Al3Lu on amorphous SiO2 / ML-r²SCAN (remark: a learned potential made the glass; this method failed a lab check) / effective work function of the metal on the dielectric 3.75 eV
crystalline NbPtN2 on amorphous ZrO2 / ML-r²SCAN (remark: a learned potential made the glass; this method failed a lab check) / effective work function of the metal on the dielectric 4.17 eV
a-SiO2 with a Sr3Co overlayer / ML-r²SCAN (remark: a learned potential made the glass; this method failed a lab check) / effective work function of the metal on the dielectric 2.86 eV
a-Al2O3 with an Al3Ag overlayer / ML-r²SCAN (remark: a learned potential made the glass; this method failed a lab check) / effective work function of the metal on the dielectric 3.61 eV
a-ZrO2 with a crystalline Hf3ZrN4 overlayer / ML-r²SCAN (remark: a learned potential made the glass; this method failed a lab check) / effective work function of the metal on the dielectric 3.46 eV
largely disordered AlY on amorphous HfO2 / ML-r²SCAN (remark: a learned potential made the glass; this method failed a lab check) / effective work function of the metal on the dielectric 3.35 eV
a-ZrO2 with a Re3Al overlayer / ML-r²SCAN (remark: a learned potential made the glass; this method failed a lab check) / effective work function of the metal on the dielectric 3.97 eV
a-SiO2 with a Mn3Ag overlayer / ML-r²SCAN (remark: a learned potential made the glass; this method failed a lab check) / effective work function of the metal on the dielectric 4.00 eV